CdCr2(As2O7)2 [P-1] | ML-r²SCAN+U | hole eff. mass: 8.1 m₀
Al0.64Y0.31Ge0.05O1.525 glass | ML-r²SCAN with HSE06's shift (remark: a learned potential made the glass; this method failed a lab check) | estimated optical gap E_opt from Tauc extrapolation: 5.52 eV
K6Rb4O5 [#225] | ML-HSE06, on the structure from r²SCAN+rVV10 | optical dielectric constant ε∞ calculated with HSE06: 2.85
Sc2Ga7Co2 [Cmcm] | ML-DFT-r2SCAN | bulk modulus: 111 GPa
amorphous Sr53Te19Hf17La11 oxide | ML-r²SCAN+rVV10 (remark: a learned potential made the glass) | density (d): 5.68 g/cm^3
Ba3Y2O6 [I4/mmm], F on O's site | ML-DFT-HSE06 (remark: further charges may be stable) | ε(1+/0) − Ev: 3.66 eV
monoclinic ScNbO4(110) deposited on tetragonal InGaSb2(112) [zincblende (110)], coincidence cell 2 | ML-r²SCAN+rVV10 with HSE06 band edges | valence-band edge of ScNbO4 above that of InGaSb2: -4.01 eV
GdPt2As2 [#139] | ML-DFT-r2SCAN | bulk modulus: 129 GPa
interface of SrZrTe3 with Pb0.5Sr0.5HfO3 on a (001) CaZrO3 substrate | an ML model of a dielectric-dependent hybrid with spin–orbit coupling (remark: this method failed a lab check) | conduction-band edge of Sr0.5Pb0.5HfO3 above that of SrZrTe3: 0.73 eV
ZrCuPS [#62] | ML-r²SCAN+rVV10 | Drude plasma energy ħΩ_p: 1.24 eV
Na3Ni5O10 [#1] | ML-r²SCAN+U | bulk modulus: 94 GPa
Hf [#194], dilute Ir solute | ML-DFT-r2SCAN | E_sol relative to the pure solute element: -0.38 eV
ULa6O12 [#148] | ML-r²SCAN+rVV10 | bulk modulus: 131 GPa
LiBaLuS3 [#12] | ML-DFT-r2SCAN | εs: 15.0
SiGe/amorphous ScN0.27O1.09 interface | ML-r²SCAN with hybrid band edges (remark: a learned potential made the glass; this method failed a lab check) | electron barrier height: 1.63 eV
BaCdSnGe5Te9 [#81], Te antisite on the Ge site (TeGe) | ML-DFT-HSE06 (remark: further charges may be stable) | ε(0/1−) − Ev: 0.66 eV
Ti4V4GaN4 [#215] | ML-DFT-r2SCAN | modulus of rigidity: 125 GPa
CsK4H5 [Immm] | ML-r²SCAN+rVV10 | E_form: -0.29 eV per atom
Tl(0001) on ZrN(001) (rock salt structure) | ML-r²SCAN+rVV10 (remark: this method failed a lab check) | ideal work of separation: 1.17 J m-2
TiTaAl2 [Pmmn] | ML-DFT-r2SCAN | E_form: -0.32 eV per atom
Sr10CuO2(PO4)6 [P-3] | ML-DFT-r2SCAN | modulus of rigidity: 38.2 GPa
Sr2Ni3P3 [Immm], (031) surface | ML-DFT-r2SCAN | ΔE_F* (r2SCAN): -1.94 eV
AgNiSbS3 [P212121], Pr on Ni's site | ML-r²SCAN with HSE06 band edges (remark: further charges may be stable; 4f levels left out) | ε(1+/0) − Ev: 1.29 eV
CaPdGe3(100) surface [#10] | ML-DFT-r2SCAN | surface formation energy: 0.82 J m-2